Crystal & Space group & System & Theory & Remark & Result \\
\hline
Co$_{3}$B$_{7}$O$_{13}$Br & No. 161 & - & ML-r2SCAN+U & - & hole effective mass m$_{h}$* 12.7 m₀ \\
calcium tin sulfide (Ca$_{2}$SnS$_{4}$) & No. 81 & - & ML-DFT-r2SCAN & - & high-frequency dielectric constant ε$_{∞}$ (r2SCAN) 5.07 \\
Ga$_{2}$GeTe & No. 122 & Sb$_{\mathrm{Ge}}$ defect & ML-DFT-HSE06 & further charges may be stable & (0/1-) acceptor level above the valence band 1.27 eV \\
Sr$_{3}$Al$_{2}$Sn$_{7}$As$_{2}$P$_{6}$ & No. 111 & - & ML-r2SCAN+rVV10 & - & predicted bandgap 0.00 eV \\
crystalline MoTiN$_{2}$ deposited on amorphous HfO$_{2}$ & - & - & ML-DFT-r2SCAN & a learned potential made the glass; this method failed a lab check & metal gate effective work function 3.83 eV \\
Sb & No. 166 & isolated W solute atom & ML-r2SCAN+rVV10 & - & solution energy relative to the elemental solute 3.23 eV \\
SrS (100)/Si (110) interface & - & - & ML-r2SCAN+rVV10 & this method failed a lab check & ideal work of separation 0.59 J/m^2 \\
amorphous Be$_{0.8}$Hf$_{0.2}$O$_{1.2}$/3C-SiC gate stack & - & - & ML-r2SCAN with hybrid band edges & a learned potential made the glass; this method failed a lab check & CBO (Be$_{0.8}$Hf$_{0.2}$O$_{1.2}$ − 3C-SiC) 3.31 eV \\
RaZnGe$_{4}$F$_{12}$ & No. 15 & - & ML-DFT-r2SCAN & without LO-TO splitting & highest phonon wavenumber at q = 0 (without LO–TO splitting) 565 cm^-1 \\
Ag$_{2}$Au$_{6}$Al intermetallic & No. 189 & - & ML-DFT-r2SCAN & - & heat of formation -0.11 eV per atom \\
Al$_{0.5}$Ga$_{0.5}$As$_{0.625}$Sb$_{0.375}$–In$_{0.1875}$Ga$_{0.8125}$As$_{0.8125}$P$_{0.1875}$ heterointerface, pseudomorphic on Ge(110) & - & - & ML-HSE06 + SOC & this method failed a lab check & VBO (Al$_{0.5}$Ga$_{0.5}$As$_{0.625}$Sb$_{0.375}$ − In$_{0.1875}$Ga$_{0.8125}$As$_{0.8125}$P$_{0.1875}$) 0.37 eV \\
Ti$_{3}$Co$_{6}$Si$_{2}$P & No. 71 & - & ML-DFT-r2SCAN & - & predicted bandgap 0.00 eV \\
Li$_{9}$Ge$_{3}$MoSe$_{18}$ & No. 2 & - & ML-r2SCAN and r2SCAN+rVV10 & - & static dielectric constant ε$_{0}$ 12.9 \\
non-crystalline Ta$_{2}$O$_{5}$-SiO$_{2}$-Y$_{2}$O$_{3}$-MgO (29.7 mol% Ta$_{2}$O$_{5}$, 6.8 mol% MgO and 5.4 mol% Y$_{2}$O$_{3}$, balance SiO$_{2}$) & - & - & ML-DFT-HSE06 & a learned potential made the glass & predicted E$_{gap}$ (incl. tail states) 4.99 eV \\
CuAu (101)–scheelite-type LiYF$_{4}$ (101) interface & - & - & ML-r2SCAN+rVV10 with HSE06 band edges & - & electron injection barrier 4.54 eV \\
nickel titanium oxide (NiTiO$_{3}$) & No. 148 & - & ML-PBEsol+U & - & static dielectric constant ε$_{0}$ 19.6 \\